Estimates for ideal, clean interfaces

ML-estimated r2SCAN+rVV10 predicts that Pnma Ni3B(001) on P6222 NbGe2(10-10) has an ideal work of separation of 4.2 J m-2. ML-estimated r2SCAN+rVV10 gives Fd3̄m LaNi₂(110) on top of P6̄2m Pd₂Ge(101̄0) an ideal work of separation of 2.9 J m-2. ML-estimated r2SCAN+rVV10 predicts that Fm-3m La(100) on Pmc21 AlGaN2(010) [wurtzite (10-10)] (remark: this method failed a lab check: work of separation) has an ideal work of separation of 2.53 J m-2. ML-estimated r2SCAN+rVV10 predicts that F-43m CdS(110) on F-43m TiPtGe(100) has an ideal work of separation of 1.37 J m-2. ML-estimated r2SCAN+rVV10 gives Fm-3m HoTe(100) on R-3m Bi3Se4(0001) an ideal work of separation of 0.7 J m-2. ML-estimated r2SCAN+rVV10 predicts that P6₃/mmc Be(0001) on top of Imma Zn₂SnO₄(011) [spinel (111)] (remark: this method failed a lab check: work of separation) has an ideal work of separation of 3.06 J m-2. ML-estimated r2SCAN+rVV10 gives Fd3̄m LaMg₂(100) on top of Pnma Cr₃C₂(001) an ideal work of separation of 2.63 J m-2. ML-estimated r2SCAN+rVV10 predicts that Pm3̄n Nb₃Au(100) on top of Fm3̄m Ni(100) has an ideal work of separation of 4.19 J m-2. ML-estimated r2SCAN+rVV10 gives P4/mmm CuAu(110) on top of Pm3̄m FeNi₃(111) an ideal work of separation of 3.52 J m-2. ML-estimated r2SCAN+rVV10 gives Pnma ScAlO3(100) on P-1 Nb2Se9(010) an ideal work of separation of 0.64 J m-2. ML-estimated r2SCAN+rVV10 gives Fm-3m Ag(100) on I-42d AgAlTe2(110) (remark: this method failed a lab check: work of separation) an ideal work of separation of 0.93 J m-2. ML-estimated r2SCAN+rVV10 gives P63/mmc Co(0001) on Fddd TiSi2(010) an ideal work of separation of 3.89 J m-2. ML-estimated r2SCAN+rVV10 predicts that Pnma Cr₃C(010) on top of Pnma TcP₃(100) (remark: this method failed a lab check: work of separation) has an ideal work of separation of 4.56 J m-2. ML-estimated r2SCAN+rVV10 gives Pnma Nb₂C(201) on top of P3̄m1 SrMg₂N₂(0001) (remark: this method failed a lab check: work of separation) an ideal work of separation of 2.6 J m-2. ML-estimated r2SCAN+rVV10 gives Fm-3m KF(100) on Cmcm La3TaO7(100) an ideal work of separation of 0.58 J m-2. ML-estimated r2SCAN+rVV10 predicts that Pm3̄m HoTl(100) on top of Pm3̄m K₃AuO(100) (remark: this method failed a lab check: work of separation) has an ideal work of separation of 1.22 J m-2. ML-estimated r2SCAN+rVV10 predicts that Fd-3m ZrMo2(100) on Fm-3m Ni(100) has an ideal work of separation of 4.66 J m-2. ML-estimated r2SCAN+rVV10 gives P4/mbm V₃B₂(201) on top of Pnma LaYO₃(100) (remark: this method failed a lab check: work of separation) an ideal work of separation of 2.36 J m-2. ML-estimated r2SCAN+rVV10 predicts that C2 Ni₅Ge₃(110) on top of C2/m TaTe₂(201̄) has an ideal work of separation of 1.21 J m-2. ML-estimated r2SCAN+rVV10 predicts that Fm3̄m Ag(110) on top of P6₃/mmc Tc(0001) has an ideal work of separation of 2.79 J m-2. ML-estimated r2SCAN+rVV10 gives R3̄m MoB₂(101̄4) on top of Fddd Ag₂SeO₄(001) (remark: this method failed a lab check: work of separation) an ideal work of separation of 2.04 J m-2. ML-estimated r2SCAN+rVV10 gives I4/mmm SnF₄(001) on top of Fm3̄m BaS(100) an ideal work of separation of 0.36 J m-2. ML-estimated r2SCAN+rVV10 gives Fm-3m Cu(111) on Pm-3m Ba3SnO(111) an ideal work of separation of 1.93 J m-2. ML-estimated r2SCAN+rVV10 predicts that Im3̄m Li(100) on top of Pnma Ir₂Si(100) has an ideal work of separation of 3.33 J m-2. ML-estimated r2SCAN+rVV10 predicts that Pm3̄n Cr₃Si(110) on top of F4̄3m TaRuSb(110) (remark: this method failed a lab check: work of separation) has an ideal work of separation of 4.36 J m-2. ML-estimated r2SCAN+rVV10 predicts that I4/mmm ZrAl₃(001) on top of Pm3̄m BaNbO₃(100) has an ideal work of separation of 2.43 J m-2. ML-estimated r2SCAN+rVV10 gives Fm3̄m Ag(111) on top of P2₁/m ZrSe₃(001) (remark: this method failed a lab check: work of separation) an ideal work of separation of 0.93 J m-2. ML-estimated r2SCAN+rVV10 predicts that Cmce CoGe₂(201) on top of Pm3̄m ThTe(110) has an ideal work of separation of 2.02 J m-2. ML-estimated r2SCAN+rVV10 gives P3̄m1 PtTe₂(0001) on top of R3̄m NaYS₂(0001) (remark: this method failed a lab check: work of separation) an ideal work of separation of 0.37 J m-2. ML-estimated r2SCAN+rVV10 gives I4/mcm Hf2Si(001) on P4/nmm BaHI(001) (remark: this method failed a lab check: work of separation) an ideal work of separation of 0.74 J m-2. ML-estimated r2SCAN+rVV10 gives Ba(110) on a Mo-ended rhombohedral MoB2-type MoB₂(0001) substrate (remark: this method has passed no lab check, and failed one on pairs that react) an ideal work of separation of 1.99 J m-2. ML-estimated r2SCAN+rVV10 predicts that La(001) on a W5Si3-type Mo₅Si₃(101) substrate (remark: this method has passed no lab check, and failed one on pairs that react) has an ideal work of separation of 3.29 J m-2.